Estimated by a model fitted to DFT

wurtzite beryllium oxide (P6₃mc, no. 186), complex formed by scandium on the beryllium site and a missing oxygen atom | ML-estimated HSE (remark: shallow levels aren't counted) | transition level above valence band (-1/-2) 8.04 eV
hexagonal lanthanum oxide, complex formed by carbon on the oxygen site and interstitial sodium | ML-HSE (remark: shallow levels aren't counted) | transition level above valence band (+5/+3) 2.81 eV
cubic calcium fluoride (Fm-3m, no. 225), complex formed by indium on the calcium site and lutetium on the calcium site | ML-predicted HSE (remark: shallow levels aren't counted) | transition level above valence band (0/-1) 9.2 eV
sapphire (alumina), complex formed by rhenium on the aluminum site and interstitial carbon | ML-predicted HSE (remark: shallow levels aren't counted) | transition level above valence band (+7/+6) 0.37 eV
gallium nitride, complex formed by a missing gallium atom and a nitrogen interstitial | ML-HSE (remark: shallow levels aren't counted) | transition level above valence band (-1/-2) 2.63 eV
CuAu-type In₀.₅Ga₀.₅As, complex formed by oxygen on the arsenic site and interstitial hydrogen, an ordered alloy | surrogate HSE (remark: shallow levels aren't counted) | transition level above valence band (+2/0) 0.44 eV
fluorite ceria, complex formed by chlorine on the oxygen site and phosphorus on the cerium site | ML-HSE (remark: shallow levels aren't counted) | transition level above valence band (+5/+4) 0.18 eV
monoclinic zirconia (P2₁/c, no. 14), complex formed by fluorine on the oxygen site and lithium on the zirconium site | ML-HSE (remark: shallow levels aren't counted) | transition level above valence band (0/-2) 1.52 eV
HfZrO4 (Pc), Sr on Zr's site next to Ta on Hf's site, an ordered alloy | ML-HSE (remark: shallow levels aren't counted) | transition level above valence band (-1/-2) 4.95 eV
4H-SiC (P63mc), P on C's site next to Se on Si's site | ML-estimated HSE (remark: shallow levels aren't counted) | transition level above valence band (+1/0) 2.99 eV
silicon, complex formed by interstitial manganese and interstitial sodium | ML-estimated HSE (remark: shallow levels aren't counted) | transition level above valence band (+2/+1) 0.65 eV
α-quartz SiO2 (P3221), vacancy of Si next to interstitial N | ML-HSE (remark: shallow levels aren't counted) | transition level above valence band (-1/-2) 5.33 eV
monoclinic IGZO (P2/m, no. 10), complex formed by rhenium on the gallium site and a missing indium atom, an ordered alloy | ML-HSE (remark: shallow levels aren't counted) | transition level above valence band (0/-1) 2.7 eV
zircon-type hafnium silicate, complex formed by indium on the hafnium site and a missing hafnium atom | surrogate HSE (remark: shallow levels aren't counted) | transition level above valence band (-1/-3) 2.02 eV
zinc oxide, complex formed by bromine on the oxygen site and nitrogen on the oxygen site | estimated HSE (remark: shallow levels aren't counted) | transition level above valence band (+1/0) 1.05 eV
aluminum nitride, complex formed by niobium on the aluminum site and oxygen on the nitrogen site | ML-HSE (remark: shallow levels aren't counted) | transition level above valence band (0/-1) 4.58 eV
monoclinic hafnium oxide (P2₁/c, no. 14), complex formed by nitrogen on the oxygen site and interstitial cobalt | ML-estimated HSE (remark: shallow levels aren't counted) | transition level above valence band (+4/+2) 0.99 eV
cubic indium oxide, complex formed by chlorine on the oxygen site and manganese on the indium site | surrogate HSE (remark: shallow levels aren't counted) | transition level above valence band (+2/+1) 0.85 eV
gallium antimonide, complex formed by fluorine on the antimony site and titanium on the gallium site | ML-HSE (remark: shallow levels aren't counted) | transition level above valence band (+1/-1) 0.41 eV
2H-tungsten disulfide, complex formed by aluminum on the tungsten site and tantalum on the tungsten site | ML-HSE (remark: shallow levels aren't counted) | transition level above valence band (-3/-4) 1.5 eV
cubic Y2O3 (Ia-3), Fe on Y's site next to a vacancy of O | estimated HSE (remark: shallow levels aren't counted) | transition level above valence band (-1/-2) 5.21 eV
zinc blende Si₀.₅Ge₀.₅, complex formed by phosphorus on the silicon site and interstitial iron, an ordered alloy | ML-predicted HSE (remark: shallow levels aren't counted) | transition level above valence band (+1/0) 1.09 eV
cubic cuprous oxide (Pn-3m, no. 224), complex formed by fluorine on the oxygen site and gallium on the oxygen site | ML-HSE (remark: shallow levels aren't counted) | transition level above valence band (0/-2) 1.45 eV
rutile TiO2 (P42/mnm), Ge on Ti's site next to interstitial C | estimated HSE (remark: shallow levels aren't counted) | transition level above valence band (0/-1) 2.98 eV
monoclinic gallium oxide, complex formed by nitrogen on the oxygen site and an oxygen interstitial | estimated HSE (remark: shallow levels aren't counted) | transition level above valence band (+2/+1) 1.83 eV
2H-WSe2 (P63/mmc), Ca on W's site next to interstitial H | ML-predicted HSE (remark: shallow levels aren't counted) | transition level above valence band (0/-1) 0.3 eV
zinc-blende GaAs (F-43m), Na on Ga's site next to a vacancy of Ga | surrogate HSE (remark: shallow levels aren't counted) | transition level above valence band (0/-1) 0.34 eV
sinoite (disilicon dinitride oxide), complex formed by aluminum on the silicon site and yttrium on the silicon site | surrogate HSE (remark: shallow levels aren't counted) | transition level above valence band (0/-1) 1.2 eV
diamond-cubic Ge (Fd-3m), B on Ge's site next to I on Ge's site | ML-predicted HSE (remark: shallow levels aren't counted) | transition level above valence band (+1/0) 0.55 eV
aluminum arsenide, complex formed by niobium on the aluminum site and interstitial chlorine | ML-predicted HSE (remark: shallow levels aren't counted) | transition level above valence band (0/-1) 1.44 eV
zinc-blende GaP (F-43m), Mg on Ga's site next to Sb on Ga's site | surrogate HSE (remark: shallow levels aren't counted) | transition level above valence band (+1/-1) 1.58 eV
tetragonal SrTiO3 (I4/mcm), Cd on Ti's site next to Y on Ti's site | estimated HSE (remark: shallow levels aren't counted) | transition level above valence band (0/-1) 0.48 eV